Learned estimates of DFT results for possibly hypothetical materials (not first-principles results).

Calculations on a-SiTiYON (22.2 at.% Si, 11.4 at.% Ti, 3.3 at.% Y, 44.8 at.% O and 18.3 at.% N) with ML-r²SCAN (remark: a learned potential made the glass) yield a formation energy E_f of -2.4 eV atom⁻¹.